# Learned estimates of DFT results for materials that may not exist (not simulated directly)

When Gd3In3P11Au2 [P-1] is calculated with ML-DFT (r2SCAN), the bulk modulus is 74 GPa.
We ran ML-DFT (r2SCAN) on Ba4Te2Se9SO4 [P63/mmc, no. 194] and found that its bulk modulus is 31.7 GPa.
We ran ML-r2SCAN+U on the zinc palladium scandium fluoride ZnPdScF7 [P21212, no. 18] and found that its bulk modulus is 82 GPa.
When AcLa11Cu6Po3Pt12 [Cmcm] is calculated with ML-DFT (r2SCAN), the bulk modulus is 82 GPa.
When Au5Si2Sb [I4/mcm, no. 140] is calculated with ML-DFT (r2SCAN), the bulk modulus is 102 GPa.
We ran ML-DFT (r2SCAN) on Ir4GaAl2 [I4/mmm] and found that its bulk modulus is 251 GPa.
When Ca2Cu7 [R-3m] is calculated with ML-DFT (r2SCAN), the bulk modulus is 90 GPa.
We ran ML-r2SCAN+U on Mg2ZrF8 [P-1] and found that its bulk modulus is 76 GPa.
We ran ML-r2SCAN+rVV10 on La10Ce8O3 [P6/mmm] and found that its bulk modulus is 42.0 GPa.
We ran ML-r2SCAN+rVV10 on ordered CaMg0.5Zn0.5Si2 [I-4m2, no. 119] and found that its bulk modulus is 67 GPa.
We ran ML-DFT (r2SCAN) on La5GaAl2 [I4/mcm] and found that its bulk modulus is 40.4 GPa.
When K4Zn4C3O9F6 [C2/c] is calculated with ML-r2SCAN+rVV10, the bulk modulus is 47.5 GPa.
We ran ML-DFT (r2SCAN) on Zr2TaVC3N [P-3, no. 147] and found that its bulk modulus is 266 GPa.
We ran ML-r2SCAN+U on the copper nickel oxide Cu2NiO3 [Pmmn, no. 59] and found that its bulk modulus is 136 GPa.
We ran ML-r2SCAN+rVV10 on Ga4As3 [I-43d] and found that its bulk modulus is 67 GPa.
We ran ML-DFT (r2SCAN) on RhAu7As16 [P1] and found that its bulk modulus is 73 GPa.
We ran ML-DFT (r2SCAN) on intermetallic AgZn6Ru [Pmm2, no. 25] and found that its bulk modulus is 122 GPa.
When Sr2MnS3 [Pnma] is calculated with ML-DFT (r2SCAN), the bulk modulus is 49.4 GPa.
When the actinium rhodium oxide Ac3RhO [Pnma, no. 62] is calculated with ML-DFT (r2SCAN), the bulk modulus is 55 GPa.
We ran ML-DFT (r2SCAN) on intermetallic Ti3W5Rh2 [I41/a, no. 88] and found that its bulk modulus is 247 GPa.
When PtIn32As7P24 [Cmm2, no. 35] is calculated with ML-r2SCAN+rVV10, the bulk modulus is 67 GPa.
When NH4Zn(HPO4)(H2PO4) [P21/c, no. 14] is calculated with ML-r2SCAN+rVV10, the bulk modulus is 39.3 GPa.
When Cu3O2(SeO4) [Cmcm, no. 63] is calculated with ML-r2SCAN+U, the bulk modulus is 83 GPa.
We ran ML-r2SCAN+rVV10 on CuSiO3 (copper(II) metasilicate) [P2, no. 3] and found that its bulk modulus is 78 GPa.